Surrogate-model predictions

formula  space group  system  theory  remark  result
monoclinic HfO₂  #14  yttrium-lithium pair (Y_Hf–Liᵢ)  surrogate HSE06  -  binding energy of the complex (Y_Hf (q = 0) + Liᵢ (q = +1) ⇌ (Y_Hf–Liᵢ) (q = +1), isolated defects minus complex) 0.13 eV
4H-SiC  -  scandium-yttrium pair (Sc_Si–Y_C)  estimated HSE06  -  binding energy of the complex (Sc_Si (q = -1) + Y_C (q = +2) ⇌ (Sc_Si–Y_C) (q = +1), isolated defects minus complex) 1.84 eV
alpha-Al₂O₃  #167  barium-calcium pair (Ba_Al–Ca_Al)  ML-HSE06  shallow levels aren't counted  (+2/+1) charge transition level above the VBM 0.57 eV
monoclinic ZrO₂  #14  carbon-tantalum pair (C_Zr–Ta_Zr)  estimated HSE06  shallow levels aren't counted  (+1/-1) charge transition level above the VBM 4 eV